{"compound": "PrN(100)/CdTe(111)B junction", "method": "ML-r2SCAN+rVV10", "remark": "this method failed a lab check", "work of separation [J/m²]": 0.90}
{"compound": "Ta4N5(100)/Cu2ZnGeS4(001) junction", "method": "ML-r2SCAN+rVV10", "remark": "this method failed a lab check", "work of separation [J/m²]": 1.57}
{"compound": "Pna21 BiInO3(110) on Fd-3m Si(100)", "method": "ML-r2SCAN+rVV10", "remark": "this method failed a lab check", "work of separation [J/m²]": 2.01}
{"compound": "A15 W(110)/TiS3(001) junction", "method": "ML-r2SCAN+rVV10", "remark": "this method failed a lab check", "work of separation [J/m²]": 3.49}
{"compound": "Ti3AlN(110)/RbDyO2(0001) junction", "method": "ML-r2SCAN+rVV10", "remark": "this method failed a lab check", "work of separation [J/m²]": 0.30}
{"compound": "P-4m2 AlInAs2(001) [zincblende (100)] on R-3m CuInO2(01-12)", "method": "ML-r2SCAN+rVV10", "remark": "this method failed a lab check", "work of separation [J/m²]": 0.87}
{"compound": "Fm-3m Co2FeGa(111) on P63mc AlN(10-10)", "method": "ML-r2SCAN+rVV10", "remark": "this method failed a lab check", "work of separation [J/m²]": 2.66}
{"compound": "RbBr(110)/Cu2ZnGeS4(001) junction", "method": "ML-r2SCAN+rVV10", "remark": "this method failed a lab check", "work of separation [J/m²]": 0.37}